Predictions of a model fitted to DFT for known or invented materials.

With ML-r2SCANh, we obtain for BaCr$_{2}$O$_{4}$ (Fd-3m, cubic) a net moment of 0.231 μB per atom.
Calculations on Ag$_{3}$NbTe$_{3}$S (R3m, rhombohedral) with ML-r2SCAN yield a net moment of 0.000 μB per atom.
Calculations on La$_{2}$ReCuN (P4/mmm, tetragonal) with ML-r2SCAN yield a net moment of 0.001 μB per atom.
Calculations on EuGaO4 (I41/amd) with ML-r2SCAN yield a net moment of 0.880 μB per atom.
Calculations on V12GaCoSbPt (P21) with ML-r2SCAN yield a net moment of 0.001 μB per atom.
With ML-PBEsol, we obtain for BaAl$_{2}$Ge (Pnma, orthorhombic) a net moment of 0.000 μB per atom.
With ML-r2SCAN, we obtain for Tb$_{16}$GaP$_{15}$ (Im-3m, cubic) (remark: 4f moments left out) a net moment of 0.000 μB per atom.
Calculations on Hf$_{3}$Zn$_{2}$Ga (Cmmm, orthorhombic) with ML-r2SCAN+rVV10 yield a net moment of 0.000 μB per atom.
Calculations on YCo$_{4}$Bi$_{2}$ (I4/mcm, tetragonal) with ML-r2SCAN yield a net moment of 0.973 μB per atom.
Calculations on Ba$_{5}$Ca (Cm, monoclinic) with ML-r2SCAN yield a net moment of 0.003 μB per atom.
With ML-r2SCAN+rVV10, we obtain for BiAuLa$_{2}$O$_{6}$ (Imma, orthorhombic) a net moment of 0.000 μB per atom.
Calculations on Ti$_{3}$Mg$_{2}$Ga (Cmmm, orthorhombic) with ML-r2SCAN+rVV10 yield a net moment of 0.000 μB per atom.
With ML-LDA, we obtain for Y$_{2}$Ni$_{9}$Al (Cmmm, orthorhombic) a net moment of 0.047 μB per atom.
Calculations on CdHgPCl (Cm, monoclinic) with ML-r2SCAN+rVV10 yield a net moment of 0.000 μB per atom.
With ML-r2SCAN+rVV10, we obtain for Ag$_{4}$CeLa$_{3}$S$_{8}$ (Cmcm, orthorhombic) a net moment of 0.053 μB per atom.
With ML-r2SCAN, we obtain for Tc18GeSb17 (P-62m) a net moment of 0.001 μB per atom.
Calculations on NbLaZn (F-43m) with ML-r2SCAN yield a net moment of 0.001 μB per atom.
Calculations on Sc$_{3}$In$_{4}$Ga$_{8}$Pt$_{15}$ (Pmm2, orthorhombic) with ML-BEEF-vdW yield a net moment of 0.000 μB per atom.
With ML-r2SCAN, we obtain for Pr3InPd (Cmcm) (remark: 4f moments left out) a net moment of 0.002 μB per atom.
Calculations on TiFeTaPt (I-4m2, tetragonal) with ML-r2SCAN yield a net moment of 0.002 μB per atom.
Calculations on Be$_{2}$B$_{3}$Pd$_{2}$Ru$_{6}$ (R-3m, rhombohedral) with ML-r2SCAN yield a net moment of 0.001 μB per atom.
With ML-r2SCAN, we obtain for Hf2B (I4/mcm) a net moment of 0.000 μB per atom.
Calculations on Mn$_{4}$Al$_{9}$Zn$_{3}$Si$_{3}$AgRh$_{12}$ (R3m, rhombohedral) with ML-r2SCAN yield a net moment of 0.001 μB per atom.
Calculations on CeHfThO6 (R3m) with ML-r2SCAN+rVV10 yield a net moment of 0.000 μB per atom.
Calculations on Ba$_{16}$FeY$_{7}$O$_{24}$H$_{8}$ (Cm, monoclinic) with ML-r2SCANh yield a net moment of 0.068 μB per atom.
With ML-optB86b-vdW, we obtain for BaCaAl4Ge4 (Amm2) a net moment of 0.000 μB per atom.
Calculations on Cr$_{10}$Fe$_{12}$OsRu (Immm, orthorhombic) with ML-r2SCAN yield a net moment of 0.771 μB per atom.
With ML-r2SCANh, we obtain for Al(SeH)Se (Pna2$_{1}$, orthorhombic) a net moment of 0.000 μB per atom.
Calculations on Sc$_{12}$CuIrPt$_{6}$Au$_{5}$ (I-4m2, tetragonal) with ML-r2SCAN yield a net moment of 0.000 μB per atom.
Calculations on GaSeS (P2$_{1}$/c, monoclinic) with ML-vdW-DF3-opt2 yield a net moment of 0.000 μB per atom.
Calculations on RbNaMoO4 (F-43m) with ML-r2SCAN+rVV10 yield a net moment of 0.000 μB per atom.
With ML-r2SCAN, we obtain for Ga$_{2}$AgIO$_{6}$ (C2/m, monoclinic) a net moment of 0.000 μB per atom.